Properties predicted by machine learning for materials that may not exist

When amorphous Hf0.5Mg0.5O1.09N0.27 on monolayer MoS2 is calculated with ML-r²SCAN with hybrid band edges (remark: a learned potential made the glass; this method failed a lab check), the band offset CBM(Hf0.5Mg0.5O1.09N0.27) − CBM(MoS2) is 2.68 eV.
We ran ML-r²SCAN+rVV10 on amorphous Ti66S34 oxide (remark: a learned potential made the glass) and found that its elastic modulus (E) is 73 GPa.